Properties predicted by machine learning for possibly hypothetical materials

At the ML-RPBE level, a (110) slab of sodium barium oxide NaBa2O (Cmme) shows a DFT-RPBE adsorption energy E_ads of N of 0.03 eV.
At the ML-RPBE level, the (100) surface of Ba2Pt3Zn (Pmm2) shows a DFT-RPBE adsorption energy E_ads of O of -0.12 eV.
At the ML model of the study of adsorption in HSE06 (starting from r2SCAN+rVV10's structures) level, the (10-11) Mo3Se3H surface (R-3) shows a CO adsorption energy (HSE06) of -1.08 eV.
According to an ML model of the study of adsorption in HSE06+D4 (starting from r2SCAN's structures), the (010) surface of Nb32Zn14Si7Ni4Pt7 (Cmmm) has an E_ads of CO (HSE06+D4) of -2.24 eV.
According to an ML model of the study of adsorption in HSE06 (starting from r2SCAN's structures), the (103) surface of CaBe2P2 (I4/mmm) has a sulfur adsorption energy calculated with the HSE06 hybrid functional of -0.50 eV.
At the ML model of the study of adsorption in HSE06 (starting from r2SCAN+rVV10's structures) level, a (20-1) slab of chromium arsenide CrAs2 (C2/m) shows a CO adsorption energy (HSE06) of -0.68 eV.
At the ML-RPBE level, a (001) slab of yttrium gold antimonide Y2AuSb3 (P-4m2) shows a DFT-RPBE adsorption energy E_ads of N of 0.36 eV.
At the ML model of the study of adsorption in HSE06 (starting from r2SCAN's structures) level, a (130) slab of manganese gallium carbide Mn3GaC (Cmcm) shows an oxygen adsorption energy calculated with the HSE06 hybrid functional of -0.47 eV.
At the ML-DFT-r2SCAN level, a (100) slab of sodium silver phosphide Na2Ag3P (P4_332) shows a CO adsorption energy (r2SCAN) of -0.76 eV.
At the ML-RPBE level, a (111) slab of Fe7Ni21Sn7Pt6 intermetallic (Pm-3m) shows a DFT-RPBE adsorption energy E_ads of H of -0.52 eV.
At the ML-DFT-r2SCAN level, the (10-10) surface of TiYAs2 (P-3m1) shows a H adsorption energy (r2SCAN) of -0.59 eV.
According to ML-RPBE, a (103) slab of Sc5Rh6Zn intermetallic (Immm) has a DFT-RPBE adsorption energy E_ads of H of -0.68 eV.
According to ML-RPBE, a (01-17) slab of Mo3Ac2 intermetallic (P-3m1) has a DFT-RPBE adsorption energy E_ads of H of -0.60 eV.
At the ML-RPBE level, a (221) slab of calcium cerium nitride CaCe3N4 (Pm-3m) shows a DFT-RPBE adsorption energy E_ads of H of -0.66 eV.
At the ML-RPBE level, a (10-11) slab of Ca2Rh12Al5 intermetallic (R-3m) shows a DFT-RPBE adsorption energy E_ads of H of -0.64 eV.
At the ML model of the study of adsorption in HSE06 (starting from r2SCAN's structures) level, a (112) slab of TiMn2Al5 intermetallic (I4/mmm) shows a COOH adsorption energy (HSE06) of -1.55 eV.
At the ML-RPBE level, a (21-31) slab of tantalum niobium nitride TaNbN2 (P-3m1) shows a DFT-RPBE adsorption energy E_ads of O of -2.15 eV.
At the ML model of the study of adsorption in HSE06+D4 (starting from r2SCAN's structures) level, a (0001) slab of nickel telluride NiTe2 (P-3m1) shows a HSE06-D4 Ead of S of 0.70 eV.
At the ML model of the study of adsorption in HSE06+D4 (starting from r2SCAN+rVV10's structures) level, a (010) slab of copper antimonide CuSb2 (Pnnm) shows a HSE06-D4 Ead of H of 0.27 eV.
At the ML-RPBE level, the (110) surface of BeCd3Te4 (P-43m) shows a DFT-RPBE adsorption energy E_ads of O of 0.80 eV.
According to ML-RPBE, a (100) slab of TiW2Re intermetallic (Immm) has a DFT-RPBE adsorption energy E_ads of O of -2.06 eV.
At the ML-DFT-r2SCAN level, a (10-10) slab of tungsten sulfide W3S4 (P6_3/m) shows a H adsorption energy (r2SCAN) of -1.13 eV.
At the ML model of the study of adsorption in HSE06+D4 (starting from r2SCAN+rVV10's structures) level, a (011) slab of copper magnesium oxide CuMgO2 (P2_1/m) shows a HSE06-D4 Ead of O of 3.22 eV.
According to an ML model of the study of adsorption in HSE06+D4 (starting from r2SCAN's structures), the (21-31) TiVCo4NO2 surface (R-3m) has an E_ads of CO (HSE06+D4) of -2.28 eV.
At the ML-RPBE level, the (010) surface of WInSi (Fdd2) shows a DFT-RPBE HCOO adsorption energy of -1.54 eV.
According to ML-RPBE, a (110) slab of lanthanum mercury nitride La3HgN (Pm-3m) has a DFT-RPBE adsorption energy E_ads of H of -0.62 eV.
At the ML model of the study of adsorption in HSE06+D4 (starting from r2SCAN's structures) level, a (111) slab of potassium aluminum germanide KAl3Ge (P4/nmm) shows a HSE06-D4 Ead of O of -1.73 eV.
According to an ML model of the study of adsorption in HSE06 (starting from r2SCAN's structures), a (001) slab of SrAlW intermetallic (Cmcm) has a sulfur adsorption energy calculated with the HSE06 hybrid functional of -2.63 eV.
According to ML-RPBE, the (103) Zr3CN2 surface (Immm) has a DFT-RPBE adsorption energy E_ads of S of -1.30 eV.
At the ML-DFT-r2SCAN level, a (010) slab of Fe6Zn2Cu intermetallic (C2/m) shows a CO adsorption energy (r2SCAN) of -1.84 eV.
According to an ML model of the study of adsorption in HSE06+D4 (starting from r2SCAN+rVV10's structures), the (110) Ag3AsO3 surface (Fm-3c) has a HSE06-D4 Ead of O of 2.83 eV.
At the ML-DFT-r2SCAN level, the (112) Na3In4Ir3RhO4 surface (C2/m) shows an OOH adsorption energy (r2SCAN) of 2.87 eV.